Machine-learning estimates, not calculations

| formula | symmetry | system | method | result |
|---|---|---|---|---|
| wurtzite GaN | - | complex of Lu substituting for Ga and substitutional Mn on the Ga site at nearest-neighbour separation | estimated HSE06 | E_B (neutral) 0.22 eV |
| wurtzite ZnO | - | F occupying one O site paired with an interstitial Zn atom at nearest-neighbour distance | surrogate HSE06 | binding energy for all-neutral constituents -0.36 eV |
| monoclinic HfO2 | - | single Fe atom replacing Hf adjacent to the Ni_Hf substitutional defect | surrogate HSE06 | binding energy at E_F = mid-gap -0.21 eV |
| alpha-quartz SiO2 | P3221 | one F atom in an interstitial position next to P at a site normally held by O | ML-predicted HSE06 | energy gain upon P_O(+3) + F_i(+1) → P_O–F_i(+4) 3.98 eV |
| 4H-SiC | - | 1NN complex of one Mg atom in place of a host Si atom with As on the Si sublattice | ML-estimated HSE06 | complex binding energy for total charge -1 0.9 eV |
| zinc-blende GaAs | F-43m | La on Ga's site next to Zn on Ga's site | ML-HSE06 | energy lowering upon pairing, La_Ga(0) + Zn_Ga(-1) → La_Ga–Zn_Ga(-1) 0.06 eV |
| diamond | - | nearest-neighbour configuration of Mg substituting for C and a single Bi atom replacing C | surrogate HSE06 | binding energy for E_F pinned at the conduction band's bottom 1.22 eV |
| HfZrO4 | Pc | first-neighbour pair formed by a single Re atom replacing Zr and the Sc-on-Zr substitution, an ordered alloy | estimated HSE06 | association energy for Re_Zr(-3) + Sc_Zr(-1) → Re_Zr–Sc_Zr(-4) -0.3 eV |